Task: estimate the ML-r²SCAN+rVV10 result for the (100) surface of SnVO<sub>3</sub>(PO<sub>4</sub>) [P-1, no. 2].
Answer: VBM depth below vacuum 8.5 eV

Task: estimate the ML-DFT-r2SCAN result for amorphous Si52Y31Al17 oxynitride with 40% N (remark: a learned potential made the glass).
Answer: low-frequency dielectric constant 11

Q: What does ML-DFT-r2SCAN give for Nd2O2(HfN2) [P21/c] (at 300 K)?
A: The κ<sub>L</sub> (isotopically pure) is 5 W m⁻¹ K⁻¹.

Q: What does ML-DFT-r2SCAN give for NbRh on AlN(000-1)?
A: The interfacial energy σ is 2.0 J/m2.

Q: What does ML-HSE06+SOC give for In0.1875Al0.1875Ga0.625Sb/InAs on GaSb(110) (remark: this method failed a lab check)?
A: The conduction-band offset (InAs minus In<sub>0.1875</sub>Al<sub>0.1875</sub>Ga<sub>0.625</sub>Sb) is -1.1 eV.

Task: estimate the ML-DFT-r2SCAN result for Sb3Pt on amorphous Al2O3 (remark: a learned potential made the glass; this method failed a lab check).
Answer: effective metal work function 4.7 eV

Task: estimate the ML-DFT-HSE06 result for a (011)-oriented K<sub>14</sub>Ca<sub>2</sub>Mn<sub>7</sub>Sn<sub>8</sub>GeTe<sub>32</sub> surface [Fddd, no. 70] (from the bulk band edges).
Answer: VBM depth below vacuum 4.6 eV

Task: estimate the ML model of the study of adsorption in HSE06+D4 (starting from r²SCAN's structures) result for a (012)-oriented ordered NiGe<sub>0.75</sub>Si<sub>0.25</sub> surface [P2<sub>1</sub>/m, no. 11].
Answer: E<sub>ads</sub> of CH<sub>3</sub> (HSE06+D4) -0.1 eV

Q: What does ML-r²SCAN+rVV10 give for CrScN [P4/nmm, no. 129]?
A: The ħω_p is 3.1 eV.

Q: What does ML-DFT-r2SCAN give for amorphous HfO<sub>2</sub> covered by GaTi (remark: a learned potential made the glass)?
A: The unrelaxed work of separation is 2.3 J/m2.

Task: estimate the ML-HSE06 with spin-orbit coupling where it matters, over all directions result for ordered ZnSe<sub>0.2</sub>S<sub>0.8</sub> [R3m, no. 160].
Answer: electron effective mass 0.21 m0

Q: What does ML-r²SCAN+rVV10 with HSE06 band edges give for Fm-3m NiSi<sub>2</sub> (111) on top of P-3c1 Mg<sub>4</sub>Ta<sub>2</sub>O<sub>9</sub> (0001) (remark: this method failed a lab check)?
A: The E<sub>c</sub> − E<sub>F</sub> at the interface is 2.6 eV.

Task: estimate the ML-DFT-r2SCAN result for an isolated Fe impurity in aluminum [P6<sub>3</sub>/mmc, no. 194].
Answer: solution energy relative to the elemental solute -0.3 eV

Q: What does an ML model of the study of a defect (r²SCAN, against HSE06's band edges, with one trapped carrier's self-interaction removed) give for an Yb-for-Ag substitution in wurtz-stannite Ag<sub>2</sub>CdSiS<sub>4</sub> (remark: further charges may be stable)?
A: The formation energy of the defect with the Fermi level at mid-gap, under growth conditions that favour it is 1.2 eV.

Q: What does ML-DFT-r2SCAN give for amorphous Zr58W24B18 (remark: a learned potential made the glass)?
A: The mass per unit volume is 8.9 g/cm^3.

Task: estimate the ML-DFT-r2SCAN result for AuTc on amorphous Al2O3 (remark: a learned potential made the glass; this method failed a lab check).
Answer: effective metal work function 4.7 eV